Formula & Symmetry & Method & Remark & Result \\
\hline
Zn(0001)/K-ended KMgF₃(001) interface & - & ML-r2SCAN+rVV10 with HSE06 band edges & - & φBn 4.86 eV \\
Ta₂C(011̄1) (P3̄m1) on a HoHg(110) (Pm3̄m) substrate, lattice match 4 & - & ML-r2SCAN+rVV10 & this method failed a lab check & ideal work of separation 2.81 J/m² \\
BeNb in contact with a-Al₂O₃ & - & ML-r²SCAN & a learned potential made the glass; this method failed a lab check & metal gate effective work function 3.81 eV \\
LaTe₂ in bilayer form & - & ML-r2SCAN+rVV10 & this method failed a lab check & W_sep 0.358 J/m² \\
non-crystalline (SnO₂)₀.₆₅₉(Al₂O₃)₀.₁₁₇(TeO₂)₀.₂₂₃ & - & ML-r²SCAN & a learned potential made the glass & εs 13.8 \\
GaAs₁₋ₓSbₓ (x = 0.4375)/In₀.₁₈₇₅Al₀.₈₁₂₅As₀.₅P₀.₅ interface, (001) orientation, at the in-plane lattice constant of InP & - & ML-HSE06+SOC & this method failed a lab check & valence band offset (GaAs₀.₅₆₂₅Sb₀.₄₃₇₅ relative to In₀.₁₈₇₅Al₀.₈₁₂₅As₀.₅P₀.₅) 0.83 eV \\
Cu3La on amorphous ZrO2 with 7 O/nm² between them & - & ML-r²SCAN & a learned potential made the glass & rigid work of separation 3.38 J/m² \\
monolayer BiOCl in contact with Hf(0001) & - & ML-r2SCAN+rVV10 & - & unrelaxed W_sep 3.92 J/m² \\
monoclinic La₂Sc₂Al₂O₁₁ & Cm, #8 & an ML model of an optimally tuned hybrid with spin-orbit coupling & - & predicted energy band gap 6.06 eV \\
amorphous Si67Sr25B8 oxide & - & ML-r2SCAN+rVV10 & a learned potential made the glass & E 58 GPa \\
In₀.₅Al₀.₅As₀.₇₅Sb₀.₂₅/AlₓGa₁₋ₓSb (x = 0.625) interface, (001) orientation, at the in-plane lattice constant of In₀.₃₁₂₅Al₀.₆₈₇₅Sb & - & ML-HSE06+SOC & this method failed a lab check & valence band offset (In₀.₅Al₀.₅As₀.₇₅Sb₀.₂₅ relative to Al₀.₆₂₅Ga₀.₃₇₅Sb) -0.19 eV \\
Tl3Ho2Br9 & Cmc21 & ML-r2SCAN+U+rVV10 & - & hole effective mass 2.10 m₀ \\